crystalline CoTaN2 on amorphous ZrO2 with 2 O/nm² between them
functional: ML-r2SCAN
remark: a learned potential made the glass; this method failed a lab check
effective work function: 4.20 eV

Ta3Au/a-ZrO2
functional: ML-r2SCAN
remark: a learned potential made the glass; this method failed a lab check
effective work function: 3.99 eV